Estimates for ideal, clean interfaces

Fm-3m LaSe(100) on Pbcm CaNb2O4(100)
functional: estimated r²SCAN+rVV10
remark: this method failed a lab check: work of separation
work of separation: 0.94 J/m^2

cubic Pd16S7(110)/face-centered cubic Au(110) interface
functional: estimated r²SCAN+rVV10
work of separation: 2.38 J/m^2

cubic ScPt(110)/cubic V3Ge(100) interface
functional: estimated r²SCAN+rVV10
work of separation: 3.33 J/m^2

Au(001)/Ni2Si(100)
functional: estimated r²SCAN+rVV10
remark: this method has passed no lab check, and failed one on pairs that react
work of separation: 2.68 J/m^2

face-centered cubic Au(111)/cubic Fe4N(110) interface
functional: estimated r²SCAN+rVV10
work of separation: 3.18 J/m^2

L12 ScRh3(110)/L12-ordered CuAu3(111) interface
functional: estimated r²SCAN+rVV10
work of separation: 3.04 J/m^2

orthorhombic Ti9Se2(010)/3C-Ag(111) interface
functional: estimated r²SCAN+rVV10
work of separation: 1.84 J/m^2

kesterite-type Cu2ZnSnS4(100)/scheelite-type CaZnF4(001) interface
functional: estimated r²SCAN+rVV10
work of separation: 0.45 J/m^2

Fd-3m YPt2(110) on Im-3 CoSb3(110)
functional: estimated r²SCAN+rVV10
remark: this method failed a lab check: work of separation
work of separation: 2.53 J/m^2

F-43m AlAs(110) on P21/m Bi2In4S9(100)
functional: estimated r²SCAN+rVV10
work of separation: 0.8 J/m^2

CsCl-type TiTc(100)/scheelite-type SrZnF4(001) interface
functional: estimated r²SCAN+rVV10
remark: this method failed a lab check: work of separation
work of separation: 1.34 J/m^2

hexagonal Mg(0001)/hexagonal NbSi2(0001) interface
functional: estimated r²SCAN+rVV10
work of separation: 2.04 J/m^2

GdFeO3-type SrRuO3(010)/orthorhombic ZrGe2(010) interface
functional: estimated r²SCAN+rVV10
work of separation: 4.79 J/m^2

CaF2-type NiSi2(111)/cubic BaO(100) interface
functional: estimated r²SCAN+rVV10
remark: this method failed a lab check: work of separation
work of separation: 1.06 J/m^2

tetragonal Pd4Se(100)/tetragonal Zr3Si(100) interface
functional: estimated r²SCAN+rVV10
work of separation: 4.92 J/m^2

tetragonal GeO2(110)/rhombohedral NiCl2(0001) interface
functional: estimated r²SCAN+rVV10
work of separation: 0.25 J/m^2

Fm-3m LaSb(100) on P63/mmc MoS2(0001)
functional: estimated r²SCAN+rVV10
remark: this method failed a lab check: work of separation
work of separation: 0.42 J/m^2

body-centered cubic Ta(110)/trigonal Nd2O2S(0001) interface
functional: estimated r²SCAN+rVV10
remark: this method failed a lab check: work of separation
work of separation: 1.88 J/m^2

cubic PbSe(110)/tetragonal CsAuCl3(112) interface
functional: estimated r²SCAN+rVV10
work of separation: 0.33 J/m^2

cubic LuS(100)/tetragonal AlInAs2(112) [zincblende (110)] interface
functional: estimated r²SCAN+rVV10
remark: this method failed a lab check: work of separation
work of separation: 1.01 J/m^2

R-3c LaCuO3(01-12) on P63/mcm Zr5Ge3(10-10)
functional: estimated r²SCAN+rVV10
work of separation: 7.18 J/m^2

R-3m KYS2(0001) on P-3m1 BaMg2Sb2(0001)
functional: estimated r²SCAN+rVV10
work of separation: 0.24 J/m^2

Fm-3m NbN(100) on P63/mmc Ti2InN(0001)
functional: estimated r²SCAN+rVV10
work of separation: 3.71 J/m^2

tetragonal MnIr(110)/cubic KHgF3(110) interface
functional: estimated r²SCAN+rVV10
remark: this method failed a lab check: work of separation
work of separation: 2.76 J/m^2

face-centered cubic Rh(110)/orthorhombic Sr3P4(100) interface
functional: estimated r²SCAN+rVV10
remark: this method failed a lab check: work of separation
work of separation: 3.63 J/m^2

hexagonal Mg(10-11)/monoclinic SrBi2O4(100) interface
functional: estimated r²SCAN+rVV10
remark: this method failed a lab check: work of separation
work of separation: 0.43 J/m^2

Fm-3m Al(111) on I41/amd Mo2N(001)
functional: estimated r²SCAN+rVV10
work of separation: 2.84 J/m^2

cubic In2O3(110)/monoclinic MgWO4(110) interface
functional: estimated r²SCAN+rVV10
work of separation: 2.19 J/m^2

Pm-3m TiTc(100) on R-3m Sb2Te2Se(0001)
functional: estimated r²SCAN+rVV10
remark: this method failed a lab check: work of separation
work of separation: 2.02 J/m^2

P63/mmc Ti2GaN(10-10) on Pm-3m MgPd(100)
functional: estimated r²SCAN+rVV10
work of separation: 2.11 J/m^2

cubic BaSnO3(100)/trigonal SrMg2As2(10-11) interface
functional: estimated r²SCAN+rVV10
work of separation: 1.88 J/m^2

CsCl-type TiRe(110)/hexagonal MoTe2(0001) interface
functional: estimated r²SCAN+rVV10
remark: this method failed a lab check: work of separation
work of separation: 2 J/m^2